carbon [P63/mmc], Y at infinite dilution / ML-r²SCAN+rVV10 / heat of solution from its element: 6.2 eV